Q: What does ML-r2SCAN+rVV10 with HSE06 band edges give for SrBi<sub>2</sub>O<sub>4</sub>(100) covered by Ru(10-11) (remark: this method failed a lab check)?
A: The electron injection barrier is 0.91 eV.

Q: What does ML-HSE06 hybrid DFT give for Ge vacancy in B4Ge [R-3m] (remark: further charges may be stable)?
A: The charge-state transition level (0/1-) referenced to the VBM is 1.44 eV.

Q: What does ML-r2SCAN meta-GGA give for BaGa<sub>2</sub>HfO<sub>6</sub> [R3, #146]?
A: The bulk modulus B is 147 GPa.

Task: estimate the ML-r2SCAN meta-GGA result for Ba<sub>7</sub>TiN<sub>6</sub> [Pbcn, #60].
Answer: electron band mass 0.78 m0